Surrogate-model predictions

tetragonal Hf<sub>2</sub>Si(001) on top of L-Mg<sub>2</sub>NF(001) by surrogate r2SCAN+rVV10 (remark: this method failed a lab check: work of separation) -> work of separation 2.05 J/m²
fcc Cu(100) on top of tetragonal Fe<sub>2</sub>B(001) by surrogate r2SCAN+rVV10 -> work of separation 4.28 J/m²
Fm-3m ZrC(100) on Pm-3m Fe4N(100) by surrogate r2SCAN+rVV10 -> work of separation 3.8 J/m²
cubic PtSn<sub>2</sub>(111) on top of cubic HfRu(111) by surrogate r2SCAN+rVV10 -> work of separation 3.78 J/m²
Pm-3m YPd3(110) on P-4m2 HgCdTe2(100) [zincblende (110)] by surrogate r2SCAN+rVV10 (remark: this method failed a lab check: work of separation) -> work of separation 1.87 J/m²
orthorhombic SnS(100) on top of cubic InSb(110) by surrogate r2SCAN+rVV10 -> work of separation 0.27 J/m²
tetragonal TiAl<sub>3</sub>(112) on top of hexagonal Ti(10-11) by surrogate r2SCAN+rVV10 -> work of separation 3.73 J/m²
Im-3m W(100) on R-3c Ti2O3(11-20) by surrogate r2SCAN+rVV10 -> work of separation 3.27 J/m²